Neural-network predictions for real and hypothetical materials (not simulated directly):

Task: estimate the ML-r2SCAN result for a (110)-oriented surface of monoclinic Cu6(BO4)(BO3) in P21.
Answer: surface formation energy 0.53 J/m2

Task: estimate the ML-r²SCAN+rVV10 with HSE06 band edges result for the Ir(110)/single-layer ZrSe2 junction (remark: this method failed a lab check).
Answer: Schottky barrier height for electrons 0.48 eV

Q: What does ML-r²SCAN+rVV10 with HSE06 band edges give for Pnma Ni2Si(100) on I-42d AgGaSe2(103) (remark: this method failed a lab check)?
A: The Schottky barrier height for electrons is 0.52 eV.

Task: estimate the ML-r2SCAN result for orthorhombic Sc2NiIrIn4 in Amm2.
Answer: bulk resistivity at room temperature 31.5 micro-ohm cm

Task: estimate the ML-r²SCAN with HSE06 band edges result for Si at the vanadium position in orthorhombic bismuth vanadate (remark: further charges may be stable).
Answer: E(0/−1) - E_VBM 0.67 eV

Task: estimate the ML-DD-RSH-CAM result for Cl at the O position in trigonal yttrium phosphate in P3121 (remark: further charges may be stable).
Answer: E(+1/0) - E_VBM 6.65 eV

Task: estimate the ML-r²SCAN+rVV10 result for the VS2/single-layer h-BN junction.
Answer: rigid work of separation 0.29 J/m2

Q: What does ML-r2SCAN give for La2AgAl3 in Cm?
A: The modulus of rigidity is 36.5 GPa.

Task: estimate the ML-r2SCAN result for Hf in Cu at 500 K.
Answer: segregation free energy at grain boundaries (ΔF_seg) -0.86 eV

Task: estimate the ML-r2SCAN result for Zr/Ir site exchange in hexagonal ZrIrIn in P-62m (charge: 0).
Answer: swap energy ΔE_swap for two nearby atoms 2.45 eV

Task: estimate the ML-r2SCAN result for Ta6NiAs in Pm-3.
Answer: modulus of rigidity 89 GPa

Q: What does ML-r²SCAN+rVV10 give for SrO-ended SrTiO3(001) with an Y(0001) overlayer (remark: this method failed a lab check)?
A: The work of separation is 1.63 J/m2.

Task: estimate the ML-HSE06 result for trigonal NiGa2Sb3 in P3m1.
Answer: predicted bandgap energy 0.00 eV

Task: estimate the ML-r2SCAN result for tetragonal Sr3FeO4F(332) in I4/mcm.
Answer: ionisation energy 3.51 eV

Task: estimate the ML-HSE06+SOC result for an InAs1−xPx (x = 0.5625)/Al0.625Ga0.375As0.75Sb0.25 heterostructure grown on InP(001) (remark: this method failed a lab check).
Answer: CBO (Al0.625Ga0.375As0.75Sb0.25 relative to InAs0.4375P0.5625) 0.77 eV

Task: estimate the ML-r2SCAN result for orthorhombic Mn3Rh4Sb in Fmmm.
Answer: enthalpy of formation -0.48 eV per atom

Task: estimate the ML-r²SCAN+rVV10 with HSE06 band edges result for the Ir(100)/single-layer Bi2Se3 junction (remark: this method failed a lab check).
Answer: Schottky barrier height for electrons -0.50 eV

Q: What does ML-r²SCAN+rVV10 give for the Y(0001)/single-layer PdSe2 junction?
A: The rigid work of separation is 5.46 J/m2.

Q: What does ML-r2SCAN give for amorphous Si60W40 oxynitride with 58% N (remark: a learned potential made the glass)?
A: The static dielectric constant is 10.8.

Task: estimate the ML-r²SCAN with HSE06 band edges result for the HfGa2/β-Ga2O3(100) interface (remark: this method failed a lab check).
Answer: Schottky barrier height for electrons 0.06 eV

Q: What does ML-HSE06 give for rhombohedral ThZr4ReCl4 in R3?
A: The predicted bandgap energy is 0.00 eV.

Q: What does an ML model of a dielectric-dependent hybrid+SOC give for β-Al0.25In0.25Ga1.5O3/β-Al1.5In0.5O3 on β-AlGaO3(001) (remark: this method failed a lab check)?
A: The VBO (β-Al0.25In0.25Ga1.5O3 relative to β-Al1.5In0.5O3) is 0.25 eV.

Q: What does ML-r²SCAN+rVV10 give for monoclinic SrCaSn2S4 in P2/m?
A: The effective mass of holes is 0.39 m_e.

Task: estimate the ML-r2SCAN result for a neutral missing Rh atom in tetragonal ScRh4Al3 in P4/mmm (Rh-rich).
Answer: E_f 2.26 eV

Q: What does an ML model of the study of a defect (r²SCAN+rVV10, against HSE06's band edges) give for Pb on B's site in CuBS2 in I-42d (remark: further charges may be stable)?
A: The mid-gap defect formation energy in the most favourable chemical-potential limit is 3.42 eV.

Q: What does ML-r²SCAN+rVV10 with HSE06 band edges give for the Fe(110)/single-layer ZrS3 junction (remark: this method failed a lab check)?
A: The Schottky barrier height for electrons is 0.09 eV.

Q: What does ML-HSE06+SOC give for an InxGa1−xAs (x = 0.3125)/InAs heterostructure grown on GaAs(001) (remark: this method failed a lab check)?
A: The VBO (In0.3125Ga0.6875As relative to InAs) is -0.21 eV.

Task: estimate the ML-r²SCAN+rVV10 result for amorphous W–Si–O (23.9 at.% W, 1.5 at.% Si and 74.6 at.% O) (remark: a learned potential made the glass).
Answer: material density 5.19 g/cm^3

Task: estimate the ML-r2SCAN result for hexagonal chromium arsenide(11-20) in P63/mmc.
Answer: surface formation energy 1.42 J/m2

Q: What does ML-r2SCAN give for monoclinic Ti2BeSi2 in C2/m?
A: The orientation-averaged linear expansion coefficient α(300 K) is 7.9 ppm/°C.

Q: What does ML-r2SCAN give for the (001) surface of In3Sn5 in Pmmm?
A: The vacuum work function is 4.10 eV.

Q: What does ML-r²SCAN+rVV10 give for cubic Gd3MgO(310) in Pm-3m?
A: The vacuum work function is 3.16 eV.